Estimated by a model fitted to DFT

## orthorhombic Si2N2O, first-neighbour pair formed by a vacant N site and the Na_i defect
estimated HSE06 results
binding energy for E_F pinned at the conduction band's bottom: 1.27 eV

## wurtzite GaN, first-neighbour pair formed by Be at an interstitial site and the Ga vacancy
surrogate HSE06 results
remark: shallow levels aren't counted
E(+1/0) − E_VBM: 0.61 eV

## rutile GeO2 [P42/mnm], tellurium substituting for oxygen next to a manganese interstitial
ML-predicted HSE06 results
remark: shallow levels aren't counted
+6/+5 level below the conduction band minimum: 3.7 eV

## cubic Y2O3 [Ia-3], N on O's site next to interstitial Cu
ML-HSE06 results
binding energy (positive if they attract) (between neutral defects): 3.46 eV

## InGaZnO4 [P2/m], complex of fluorine replacing an oxygen atom and a titanium atom occupying an indium site, an ordered alloy
estimated HSE06 results
charge-neutral pair binding energy: -0.26 eV

## Al2O3 [R-3c], -4 state of Al-site Cd with an adjacent Al vacancy, corundum
ML-estimated HSE06 results
migration enthalpy: 2.45 eV

## h-BN, substitutional K on the B sublattice paired with an extra, interstitial H atom
estimated HSE06 results
charge-conserving binding energy for K_B(-1) + H_i(+1) → K_B–H_i(0): 3.99 eV

## cuprite Cu2O, diffusing Sr interstitials in the +2 charge state
surrogate r2SCAN results
activation energy for migration: 0.47 eV

## CdTe [F-43m], interstitial P in the -1 charge state, zinc-blende
estimated r2SCAN results
energy barrier for diffusion (excluding formation): 0.73 eV

## monoclinic HfO2 [P21/c], 1NN complex of the K_Hf substitutional defect with Mg on the Hf sublattice
ML-predicted HSE06 results
binding energy (positive if they attract) (K_Hf(0) + Mg_Hf(0) → K_Hf–Mg_Hf(0)): 1.7 eV

## zinc-blende GaAs [F-43m], carbon at an arsenic site paired with a fluorine atom at an interstitial site
ML-estimated HSE06 results
energy gain upon C_As(-1) + F_i(-1) → C_As–F_i(-2): -0.27 eV

## β-Ga2O3, Ti_Ga-Ni_i complex
surrogate HSE06 results
neutral complex dissociation energy: 0.15 eV